ML estimates for materials that may not exist (not calculations)

Calculations on the S_{Cl} defect in orthorhombic KCdCl₃ (potassium cadmium trichloride) (Pnma, no. 62) with ML-DD-RSH-CAM (remark: further charges may be stable) yield a transition level below conduction band (+1/0) of 3.94 eV. With ML-r2SCAN+rVV10 with HSE06 band edges, we obtain for the Teᵢ defect in monoclinic Ba₄Sr₃Be₁₅Te₂₂ (C2/m, no. 12) (remark: further charges may be stable) a transition level below conduction band (+1/0) of 1.80 eV. Calculations on the Br_{Se} defect in cubic Na₂Se (sodium selenide) (Fm3̄m, no. 225) with ML-HSE (remark: further charges may be stable) yield a transition level below conduction band (+1/0) of 0.05 eV. Calculations on the Y_{Cd} defect in monoclinic CdGeAsP (Cc, no. 9) with ML-HSE (remark: further charges may be stable) yield a transition level below conduction band (+1/0) of 0.00 eV. With ML-DD-RSH-CAM, we obtain for the Cuᵢ defect in cubic SiAs₄Se₈ (F4̄3m, no. 216) (remark: further charges may be stable) a transition level below conduction band (+1/0) of 0.00 eV. With ML-r2SCAN+rVV10 with HSE06 band edges, we obtain for interstitial Li in Cu4ZrSe4 (I-42m) (remark: further charges may be stable) a transition level below conduction band (+1/0) of 0.10 eV. With ML-HSE, we obtain for Cr on Zn's site in ZnCd2GeSb8 (R3) (remark: further charges may be stable) a transition level below conduction band (+1/0) of 0.64 eV. With ML-HSE, we obtain for the Fe_{Cu} defect in monoclinic Cu₂Al₂Se₃S (C2, no. 5) (remark: further charges may be stable) a transition level below conduction band (+1/0) of 1.12 eV.